About these data: all values are estimated by a machine-learned model of the named method and are neither calculated nor measured. Some random noise has been added.

For the tantalum interstitial held at the vacancy-centred GaV cluster in Ge (germanium), ML-predicted DFT-HSE06 gives the attachment energy (one extra neutral interstitial joining a neutral cluster, positive if bound) as 2.9 eV.
According to ML-predicted DFT-r2SCAN, the relaxed interfacial work of separation for the antimony(0001)/Zr-terminated zirconium diboride (0001) interface with zirconium at a coverage of 0.43 ML (remark: not checked against measurements) equals 2.9 J m⁻².
Question: For titanium(0001) in contact with tellurium dioxide (101) across an interface containing a sheet density of 1.4e15 manganese atoms per cm² (remark: this method failed a lab check: a work of adhesion's change between two substrates), what is the relaxed separation energy per unit area in ML-predicted r2SCAN+rVV10? Answer: 3.9 J m⁻².
In the ML-predicted r2SCAN+rVV10 description of silver(111) bonded to α-cristobalite-structured silica(001) with hydrogen at a dose of 4.9e14 cm^-2 in between (remark: this method failed a lab check: a work of adhesion's change between two substrates), the work of separation (relaxed, with the impurity staying on whichever surface gives the lower energy) is 0.3 J m⁻².
We report the ML-predicted DFT-r2SCAN relaxed work of adhesion for a layer of nickel(111) on a substrate of polar orthorhombic hafnia-structured zirconia(100) with a sheet density of 6.5e14 titanium atoms per cm² sandwiched between them (remark: not checked against measurements) as 2.4 J m⁻².
Modelling Mg on Ga's site next to interstitial Pd in zinc-blende GaAs (F-43m) with ML-predicted DFT-HSE06, one finds that the Eb for neutral pair from neutral constituents (positive if bound) is 1.8 eV.
Evaluating the interface segregation energy (referenced to the dopant inside the semiconductor, negative if the best interface site attracts it) for a substitutional gallium atom sitting between the Rh$_2$Sb film and the silicon(110) surface (remark: an idealized interface) with ML-predicted DFT-r2SCAN gives -0.7 eV.
Our ML-predicted r2SCAN+rVV10 estimate of the interfacial work of separation for the ruthenium aluminide (110)/yttrium diboride (10-11) interface with oxygen impurities at 1.1e15 cm⁻² (remark: this method has passed no lab check, and failed one on pairs that react) is 1.0 J m⁻².
The predicted binding energy (neutral pair from neutral constituents, > 0 is attractive) for the (Na_i + Ta_i) complex in cubic BAs (No. 216), using ML-predicted DFT-HSE06, is 1.35 eV.
Next is strontium molybdate(IV) (110) coated with indium(101), with a sheet density of 3.6e14 fluorine atoms per cm² at the boundary (remark: not checked against measurements), where ML-predicted DFT-r2SCAN puts the relaxed separation work at 0.05 J m⁻².
According to ML-predicted r2SCAN+rVV10, the relaxed adhesion energy (work per area to split the interface, minimized over which surface keeps the impurity) for palladium(111) deposited over chlorine at a dose of 3.9e14 cm^-2 on PdCoO$_2$(01-12) (remark: this method has passed no lab check, and failed one on pairs that react) equals 0.8 J m⁻².
For the hydrogen-zinc pair (H_As–Zn_i) in CuAu-type GaInAs2 (ordered alloy structure), we find the ML-predicted DFT-HSE06 E_bind for neutral pair from neutral constituents (> 0 is attractive) to be 2.1 eV.
ML-predicted DFT-HSE06 | one fluorine atom in place of a host Mo atom and fluorine substituting for Mo in adjacent positions in the single-layer molybdenum ditelluride lattice | association energy (energy released on pairing, with all species neutral) | about 1.7 eV
